- interface of Ba₀.₅Ca₀.₅Hf₀.₂₅Sn₀.₇₅O₃ with NaSb₀.₅Ta₀.₅O₃ on BaTiO₃(001): an ML model of a dielectric-dependent hybrid with spin–orbit coupling (remark: this method failed a lab check) conduction band discontinuity ΔE_c (positive if higher in NaTa₀.₅Sb₀.₅O₃) -0.26 eV
- interface of LaLu₀.₇₅Al₀.₂₅O₃ with SrSn₀.₇₅Zr₀.₂₅O₃ on KNbO₃(001): an ML model of a dielectric-dependent hybrid with spin–orbit coupling (remark: this method failed a lab check) conduction band discontinuity ΔE_c (positive if higher in SrZr₀.₂₅Sn₀.₇₅O₃) -1.98 eV
- interface of CaTi₀.₇₅Sn₀.₂₅O₃ with Sr₀.₅Pb₀.₅Hf₀.₂₅Ti₀.₇₅O₃ on SrTiO₃(001): an ML model of a dielectric-dependent hybrid with spin–orbit coupling (remark: this method failed a lab check) conduction band discontinuity ΔE_c (positive if higher in Sr₀.₅Pb₀.₅Hf₀.₂₅Ti₀.₇₅O₃) -0.29 eV
- β-Al0.25In0.5Ga1.25O3/β-Ga2O3 on β-Ga2O3(−201): an ML model of a dielectric-dependent hybrid with spin–orbit coupling (remark: this method failed a lab check) conduction band discontinuity ΔE_c (positive if higher in β-Ga₂O₃) 0.04 eV
- interface of β-Ga₁.₇₅In₀.₂₅O₃ with β-Ga₀.₅Al₁.₅O₃ on β-Al₀.₂₅In₀.₂₅Ga₁.₅O₃(001): an ML model of a dielectric-dependent hybrid with spin–orbit coupling (remark: this method failed a lab check) conduction band discontinuity ΔE_c (positive if higher in β-Al₁.₅Ga₀.₅O₃) 1.34 eV
- interface of PbGe₀.₇₅Ti₀.₂₅O₃ with NaNb₀.₅Ta₀.₅O₃ on AgSbO₃(001): an ML model of a dielectric-dependent hybrid with spin–orbit coupling (remark: this method failed a lab check) conduction band discontinuity ΔE_c (positive if higher in NaTa₀.₅Nb₀.₅O₃) 0.07 eV
- interface of SrGeO₃ with LaSc₀.₅Al₀.₅O₃ on SrTiO₃(001): an ML model of a dielectric-dependent hybrid with spin–orbit coupling (remark: this method failed a lab check) conduction band discontinuity ΔE_c (positive if higher in LaAl₀.₅Sc₀.₅O₃) 3.95 eV
- interface of KNbO₃ with NaTaO₃ on AgNbO₃(001): an ML model of a dielectric-dependent hybrid with spin–orbit coupling (remark: this method failed a lab check) conduction band discontinuity ΔE_c (positive if higher in NaTaO₃) 1.11 eV